Estimates, from a fitted model

Columns: ML-estimated c lattice parameter [Å]; ML-estimated mean atomic volume [Å³ per atom]
SmV$_{2}$InS$_{8}$ (I4$_{1}$/amd): 10.52 23
CeIr$_{0.71}$Cu$_{0.29}$Sn (P6$_{3}$/mmc): 6.19 22
N1.5192Ti3.5448Si2.464Al0.472 (P63/mcm): 11.13 12.8
CsRb$_{2}$Co$_{2}$F$_{9}$ (R$\bar{3}$m): 13.69 17.0
Sb$_{0.97}$V$_{0.03}$O (P6$_{3}$/mmc): 11.78 18.0
LaSiAu (I4$_{1}$md): 9.72 23
Eu9In6F2 (I41): 8.51 30
Ti3GaC2 (P63/mmc): 19.86 12.5